AgPTeSe (space group I2₁2₁2₁, #24)
functional: ML-r2SCAN + SOC
r2SCAN+SOC band gap: 0.64 eV